Estimates, from a fitted model

Columns: ML-estimated direct energy gap [eV]; ML-estimated θ_D [K]; ML-estimated thermal conductivity [W/(cm K)]
magnesium nickel molybdenum oxide (Mg<sub>4</sub>Ni<sub>3</sub>MoO<sub>10</sub>) | 3.01 578 0.038
Ca0.5Sr0.5Ti0.995Mn0.005O3 | 3.81 574 0.035
holmium tin oxide (Ho<sub>4</sub>Sn<sub>3</sub>O<sub>12</sub>) | 5.18 464 0.026
rhodium bromide (RhBr) | 1.03 186 0.068
CuScSe2 | 1.60 254 0.022
ZrBiIr | 1.21 253 0.065
Ru(SiP)<sub>3</sub> | 1.84 580 0.11
cadmium iron selenide (Cd<sub>2</sub>Fe<sub>6</sub>Se<sub>11</sub>) | 0.90 203 0.027
monoclinic Ca2CdMoO6 (P21/c, no. 14) | 3.75 448 0.021
TiSr8Cl4O2 | 1.33 223 0.010
copper bismuth strontium oxide (CuBiSr<sub>2</sub>O<sub>8</sub>) | 2.02 304 0.018
CrSiSe<sub>3</sub> | 1.80 262 0.020
Cs4CaBr6 | 6.23 130 0.0052
Nb<sub>0.5</sub>Zr<sub>0.23</sub>N<sub>0.5</sub>O<sub>1.77</sub> | 3.13 412 0.026
lanthanum bismuth sulfide (La<sub>1.12</sub>Bi<sub>0.88</sub>S<sub>3</sub>) | 1.43 248 0.0070
nickel chromium tungsten oxide (Ni<sub>0.89</sub>Cr<sub>0.11</sub>WO<sub>4</sub>) | 2.79 435 0.039
molybdenum sulfide (MoS<sub>3</sub>) | 1.62 277 0.079
strontium calcium bismuth telluride (Sr<sub>2</sub>Ca<sub>2</sub>Bi<sub>2</sub>Te) | 1.18 196 0.009
Mg<sub>2</sub>PI | 3.01 278 0.027
Ga<sub>4</sub>GeC<sub>4</sub> (P6<sub>3</sub>mc, No. 186) | 2.29 516 0.09
Sn0.91Ge0.09S | 1.30 223 0.009
Rb<sub>6</sub>Cd<sub>2</sub>Ag<sub>3</sub>Bi<sub>3</sub>Br<sub>22</sub> | 2.97 130 0.0024
lithium bismuth sulfide (Li<sub>3</sub>BiS<sub>3</sub>) | 2.47 260 0.009
magnesium hafnium nitride (MgHfN<sub>2</sub>) (P4/nmm, No. 129) | 2.56 570 0.11